Estimates, from a fitted model

Columns: ML-estimated band gap [electron-volts]; ML-estimated total thermal conductivity [W m⁻¹ K⁻¹]; ML-estimated θ_D [K]; ML-estimated Youngs modulus [gigapascals]; ML-estimated formation enthalpy [eV/atom]
In$_{0.9}$Ga$_{0.1}$N = 1.1 32.3 400 154 -0.14
LiCuGaO3 = 2.1 4.40 480 151 -1.78
Ru$_{3}$Se$_{2}$PO$_{11}$ = 1.6 2.91 360 96 -1.26
Cd$_{3}$Bi$_{2}$Se$_{2}$S$_{4}$ = 1.2 0.65 200 55 -0.52
HgS$_{2}$ = 1.9 1.50 190 50 -0.17
NaB$_{3}$P$_{2}$Se$_{10}$ = 2.5 1.59 190 26.9 -0.32
K4Na3Mg3BeP5 = 1.8 1.77 330 43.6 -0.66
NiGeN$_{2}$ = 1.8 26.5 580 292 -0.08